crystal; theory; remark; ideal work of separation (W_sep) [J/m^2]
LaTe(100) [Fm-3m]/P(010) [Cmce] interface; ML-r2SCAN+rVV10; this method failed a lab check; 0.92
P213 PtAl(100) on Pm-3m SrZrTe3(100); ML-r2SCAN+rVV10; this method failed a lab check; 1.10
MgSe2(110) [Pa-3]/Sm2O2Se(01-11) [P-3m1] interface; ML-r2SCAN+rVV10; this method failed a lab check; 0.68
P4/mmm NbRu(101) on I-42d CuInTe2(110); ML-r2SCAN+rVV10; this method failed a lab check; 2.06
Sb(0001) [R-3m]/FeBO3(0001) [R-3c] interface; ML-r2SCAN+rVV10; this method failed a lab check; 0.46
GeTe(100) [Fm-3m]/Pt2Si3(10-10) [P6_3/mmc] interface; ML-r2SCAN+rVV10; this method failed a lab check; 1.15
Cc Cu2GeS3(010) on F-43m InAs(110); ML-r2SCAN+rVV10; this method failed a lab check; 0.62
Ni2Ge(100) [Pnma]/CaSnO3(10-14) [R-3] interface; ML-r2SCAN+rVV10; this method failed a lab check; 1.58
NiS(02-21) [R3m]/RbLuO2(10-14) [R-3m] interface; ML-r2SCAN+rVV10; this method failed a lab check; 0.83
PtSn(10-10) [P6_3/mmc]/SiGe(110) [F-43m] interface; ML-r2SCAN+rVV10; this method failed a lab check; 1.87
ZrIr3(110) [Pm-3m]/ZnSe(110) [F-43m] interface; ML-r2SCAN+rVV10; this method failed a lab check; 2.51
Ba2ZnSb2(110) [Ibam]/BeTe(110) [F-43m] interface; ML-r2SCAN+rVV10; this method failed a lab check; 0.32
Im-3m W(110) on Fd-3m C(110), fit 3; ML-r2SCAN+rVV10; this method failed a lab check; 5.88
P6/mmm YSi2(10-10) on Pm-3m BaSnO3(110); ML-r2SCAN+rVV10; this method failed a lab check; 1.76
NbSi2(0001) [P6_222]/KN3(101) [I4/mcm] interface; ML-r2SCAN+rVV10; this method failed a lab check; 0.76
Pd2Si(10-10) [P-62m]/MgAl2O4(110) [Fd-3m] interface; ML-r2SCAN+rVV10; this method failed a lab check; 1.42
SnS2(0001) [P-3m1]/LaNi2(111) [Fd-3m] interface; ML-r2SCAN+rVV10; this method failed a lab check; 2.93
PbTiO3(110) [Pm-3m]/InGaSb2(112) [P-4m2] [zincblende (110)] interface; ML-r2SCAN+rVV10; this method failed a lab check; 0.78
NbSe2(0001) [P6_3/mmc]/Ge(100) [Fd-3m] interface; ML-r2SCAN+rVV10; this method failed a lab check; 0.89
Pm-3m TbMg(110) on Fm-3m RbCl(100); ML-r2SCAN+rVV10; this method failed a lab check; 0.34
PrCd(110) [Pm-3m]/Po(110) [Pm-3m] interface; ML-r2SCAN+rVV10; this method failed a lab check; 1.93
Ta5Si3(110) [I4/mcm]/Sr3BiN(100) [Pm-3m] interface; ML-r2SCAN+rVV10; this method failed a lab check; 2.24
CrB(010) [Cmcm]/Bi4Te3(01-15) [R-3m] interface; ML-r2SCAN+rVV10; this method failed a lab check; 2.48
CuAlO2(01-12) [R-3m]/YF3(010) [Pnma] interface; ML-r2SCAN+rVV10; this method failed a lab check; 0.79
NdMg2(100) [Fd-3m]/AgCoO2(10-10) [P6_3/mmc] interface; ML-r2SCAN+rVV10; this method failed a lab check; 3.08
HgF2(110) [Fm-3m]/CuInSe2(110) [I-42d] interface, coincidence cell 2; ML-r2SCAN+rVV10; this method failed a lab check; 1.34
Pm-3m SrHg(110) on P21/m Ta2Se3(10-1); ML-r2SCAN+rVV10; this method failed a lab check; 1.13
SrTe(100) [Fm-3m]/BiOF(001) [P4/nmm] interface; ML-r2SCAN+rVV10; this method failed a lab check; 0.53
WSe2(0001) [P6_3/mmc]/TiC(100) [Fm-3m] interface, coincidence cell 2; ML-r2SCAN+rVV10; this method failed a lab check; 0.46
AuZn(110) [Pm-3m]/TaMoN(001) [P4/nmm] interface; ML-r2SCAN+rVV10; this method failed a lab check; 1.71
TlBiTe2(10-14) [R-3m]/Nb3B2(100) [P4/mbm] interface; ML-r2SCAN+rVV10; this method failed a lab check; 2.50
Pm-3m MgPd(110) on P-6m2 WC(10-10); ML-r2SCAN+rVV10; this method failed a lab check; 3.13